Learned estimates of DFT results for possibly hypothetical materials (not simulated directly).

With ML-HSE06 hybrid DFT, we obtain for orthorhombic YLuCdO₄ in Ama2 (remark: without LO-TO splitting) a highest optical phonon frequency at Γ of 623 1/cm.